Output of a DFT surrogate for materials that may not exist.

At the ML-DFT (r2SCAN) level, trigonal Sr9La5Al24Zn16Ga6 (P3m1, #156) shows a real part ε_1 of the complex permittivity for 633 nm light of -1.7.

According to ML-DFT (r2SCAN), Zr15Co2TeO4 (C2) has a real part ε_1 of the complex permittivity for 633 nm light of 1.9.

According to ML-DFT (r2SCAN), cubic YCu6O8Br (Fm-3m, #225) has a real part ε_1 of the complex permittivity for 633 nm light of 5.3.

At the ML-DFT (r2SCAN) level, tetragonal ScNb4Al3 (I4/mmm, #139) shows a real part ε_1 of the complex permittivity for 633 nm light of -0.5.

According to ML-DFT (r2SCAN), MgIrGa5 (P4/mmm) has a real part ε_1 of the complex permittivity for 633 nm light of -8.3.

At the ML-DFT (r2SCAN) level, tetragonal La4DyAg5 (P4/mmm, #123) shows a real part ε_1 of the complex permittivity for 633 nm light of -3.7.

According to ML-DFT (r2SCAN), Y5Al2Sn (I4/mcm) has a real part ε_1 of the complex permittivity for 633 nm light of -3.3.

At the ML-DFT (r2SCAN) level, tetragonal Co15Ni2Sn (P4/mmm, #123) shows a real part ε_1 of the complex permittivity for 633 nm light of -9.9.

At the ML-DFT (r2SCAN) level, tetragonal Y2Rh4Ge3Sb (P-4m2, #115) shows a real part ε_1 of the complex permittivity for 633 nm light of -2.8.

At the ML-DFT (r2SCAN) level, Mg4NiGa3 (Pmm2) shows a real part ε_1 of the complex permittivity for 633 nm light of -9.3.

At the ML-DFT (r2SCAN) level, hexagonal Zn4In2PdRuPt4 (P6/mmm, #191) shows a real part ε_1 of the complex permittivity for 633 nm light of -6.9.

According to ML-DFT (r2SCAN), tetragonal SrPd4Ga2 (P4_2/mnm, #136) has a real part ε_1 of the complex permittivity for 633 nm light of -6.4.

According to ML-DFT (r2SCAN), Mg3TiZr3 (P63/m) has a real part ε_1 of the complex permittivity for 633 nm light of -2.7.

According to ML-r²SCAN+rVV10, monoclinic UTiSnTe4 (C2/m, #12) has a real part ε_1 of the complex permittivity for 633 nm light of 8.7.

At the ML-DFT (r2SCAN) level, monoclinic Sc3AuAl3 (C2/m, #12) shows a real part ε_1 of the complex permittivity for 633 nm light of -2.9.

At the ML-DFT (r2SCAN) level, tetragonal AlTi4N5 (I4/mmm, #139) shows a real part ε_1 of the complex permittivity for 633 nm light of -6.9.

At the ML-DFT (r2SCAN) level, tetragonal Sr2Ag3MgZn4 (P-4m2, #115) shows a real part ε_1 of the complex permittivity for 633 nm light of -17.3.

At the ML-DFT (r2SCAN) level, orthorhombic Ca2ScCu3 (Cmmm, #65) shows a real part ε_1 of the complex permittivity for 633 nm light of -4.3.

At the ML-DFT (r2SCAN) level, tetragonal Ba2RhZrSi (P4/nmm, #129) shows a real part ε_1 of the complex permittivity for 633 nm light of 4.2.

According to ML-DFT (r2SCAN), trigonal Zr2TiMn3Mo3Rh3 (P3m1, #156) has a real part ε_1 of the complex permittivity for 633 nm light of 1.3.

At the ML-DFT (r2SCAN) level, MoCr2Rh5 (I4/mmm) shows a real part ε_1 of the complex permittivity for 633 nm light of -15.2.

According to ML-DFT (r2SCAN), hexagonal Tb2Tl (P6_3/mmc, #194) has a real part ε_1 of the complex permittivity for 633 nm light of 0.2.

At the ML-DFT (r2SCAN) level, orthorhombic FeCo2RhN (Fmmm, #69) shows a real part ε_1 of the complex permittivity for 633 nm light of 1.8.

According to ML-DFT (r2SCAN), Mg3Al3Ge2Pt2 (Cmcm) has a real part ε_1 of the complex permittivity for 633 nm light of 3.9.

According to ML-DFT (r2SCAN), orthorhombic Ce2Te5 (Cmcm, #63) has a real part ε_1 of the complex permittivity for 633 nm light of 1.2.

At the ML-DFT (r2SCAN) level, tetragonal Nb2Pt2Zn5In (P4/mbm, #127) shows a real part ε_1 of the complex permittivity for 633 nm light of 0.4.

According to ML-DFT (r2SCAN), monoclinic CaLa3Co2B14C (C2/m, #12) has a real part ε_1 of the complex permittivity for 633 nm light of 5.8.

According to ML-DFT (r2SCAN), hexagonal Hf3C2S (P6_3/mmc, #194) has a real part ε_1 of the complex permittivity for 633 nm light of -3.3.

According to ML-DFT (r2SCAN), cubic Ca3Pd4As4 (I-43m, #217) has a real part ε_1 of the complex permittivity for 633 nm light of 1.9.

According to ML-DFT (r2SCAN), trigonal V4CAs2N (P-3m1, #164) has a real part ε_1 of the complex permittivity for 633 nm light of -1.6.

According to ML-DFT (r2SCAN), Y6Zn3Sn6Pt4 (R3m) has a real part ε_1 of the complex permittivity for 633 nm light of 9.7.

According to ML-r²SCAN+rVV10, CrSeS (P3m1) has a real part ε_1 of the complex permittivity for 633 nm light of 5.8.